These calculated values have been blurred a little, so none is exact

We ran approximate HSE06 on a nearest-neighbor pair of an O vacancy and the La vacancy in hexagonal La2O3 in P-3m1 and found that its reaction energy gain for v_La(-3) + v_O(+2) → v_La–v_O(-1) is 1.44 eV.
When the O_N-H_i complex in h-BN is calculated with approximate HSE06 (remark: O_N–H_i(+2) is lower with its parts further apart), the binding energy of the pair in charge state +2 is -3.29 eV.
When a complex of substitutional P on the C sublattice and S replacing a C atom in diamond (C) is calculated with approximate HSE06, the reaction energy gain for P_C(0) + S_C(-1) + e⁻ → P_C–S_C(-2) is 2.73 eV.
We ran approximate HSE06 on a complex of a N_O substitution and substitutional N on the O sublattice in anatase TiO2 (remark: the host may rearrange around N_O(+3); a level of N_O–N_O may be missing) and found that its binding energy associated with N_O(-1) + N_O(+3) → N_O–N_O(+2) is 3.91 eV.
When Al on the Ge sublattice directly beside Si at a site normally held by Ge in α-quartz GeO2 is calculated with approximate HSE06, the fixed-charge binding energy for Al_Ge(0) + Si_Ge(0) → Al_Ge–Si_Ge(0) is 0.23 eV.
We ran approximate HSE06 on the V_Zr-H_i pair in HfZrO4 in Pc (an ordered alloy) (remark: the host may rearrange around v_Zr–H_i(0); the host may rearrange around v_Zr(-1); v_Zr can rearrange into a lower defect) and found that its complex binding energy for total charge 0 is 1.56 eV.
We ran approximate HSE06 on C in place of one Si atom paired with substitutional Mg on the Si sublattice in α-quartz SiO2 (remark: C_Si–Mg_Si can rearrange into a lower defect; the host may rearrange around Mg_Si(0)) and found that its binding energy (positive if they attract) (between neutral defects) is 1.41 eV.
When B on C's site next to interstitial O in 4H-SiC in P63mc is calculated with approximate HSE06, the pair binding energy at total charge +2 is 3.16 eV.
When N at a site normally held by O in the first coordination shell of a single Cu interstitial in alpha-Al2O3 is calculated with approximate HSE06, the binding energy associated with N_O(0) + Cu_i(+1) → N_O–Cu_i(+1) is 1.96 eV.
We ran approximate HSE06 on the H_i-H_i complex in β-Si3N4 in P63/m and found that its pair binding energy (H_i(+1) + H_i(+1) → H_i–H_i(+2)) is -0.51 eV.
We ran approximate HSE06 on the nearest-neighbour configuration of one In atom in place of a host Ga atom and the Zn-on-Ga substitution in zinc-blende GaAs and found that its binding energy for E_F pinned at the conduction band's bottom is 0.35 eV.
When a single Se vacancy directly beside an empty Se lattice site in cubic ZnSe is calculated with approximate HSE06, the binding energy (Fermi level at the valence band's top) is -1.25 eV.
When Cl in place of one O atom paired with the Zn vacancy in B4 ZnO is calculated with approximate HSE06, the binding energy of the complex formed via Cl_O(+1) + v_Zn(-2) → Cl_O–v_Zn(-1) is 2.23 eV.
We ran approximate HSE06 on Zn replacing a Ga atom beside Hf substituting for In in InGaZnO4 in P2/m (an ordered alloy) and found that its reaction energy gain for Hf_In(+1) + Zn_Ga(-1) → Hf_In–Zn_Ga(0) is 0.38 eV.
We ran approximate HSE06 on a nearest-neighbor pair of a Ga_Mg substitution and B replacing a Mg atom in rock-salt MgO (remark: B_Mg–Ga_Mg(-3) has rearranged away from the named sites; the host may rearrange around B_Mg–Ga_Mg(-3); some electrons of B_Mg–Ga_Mg(-3) may be the host's own; some electrons of B_Mg(-2) may be the host's own) and found that its fixed-charge binding energy (q = -3) is 2.32 eV.
When Mg on the Ga site beside substitutional In on the Ga sublattice in wurtzite GaN in P63mc is calculated with approximate HSE06, the binding energy (positive if they attract) (Fermi level at the conduction band's bottom) is -0.24 eV.
When C at a site normally held by O next to one Si atom in place of a host In atom in bixbyite In2O3 in Ia-3 is calculated with approximate HSE06 (remark: C_O–Si_In(+3) has rearranged away from the named sites), the E_B (neutral) is 1.41 eV.
We ran approximate HSE06 on N on P's site next to interstitial H in zinc-blende GaP and found that its binding energy of the complex formed via N_P(0) + H_i(-1) → N_P–H_i(-1) is 0.47 eV.
We ran approximate HSE06 on a Hf atom occupying an Y site paired with a vacancy on the O site in cubic Y2O3 in Ia-3 and found that its complex binding energy, Hf_Y(0) + v_O(0) → Hf_Y–v_O(0) is 0.33 eV.
When the Mg_In-O_P complex in zinc-blende InP in F-43m is calculated with approximate HSE06, the binding energy (positive if they attract) (Mg_In(-1) + O_P(+1) → Mg_In–O_P(0)) is 0.86 eV.
When a single O vacancy and the C-on-O substitution on neighbouring sites in polar orthorhombic HfO2 in Pca21 is calculated with approximate HSE06, the binding energy associated with C_O(0) + v_O(+2) → C_O–v_O(+2) is 1.19 eV.
We ran approximate HSE06 on Si substituting for Ga immediately neighbouring a single Si atom replacing Ga in β-Ga2O3 and found that its binding energy with the Fermi level at the host's own trapped hole's level is -0.39 eV.
When N substituting for S immediately neighbouring F on the S sublattice in 2H-MoS2 in P63/mmc is calculated with approximate HSE06, the binding energy (positive if they attract) (F_S(0) + N_S(-1) → F_S–N_S(-1)) is 0.22 eV.
When the Se_Si-V_Si complex in diamond cubic Si in Fd-3m is calculated with approximate HSE06, the binding energy for all-neutral constituents is 3.27 eV.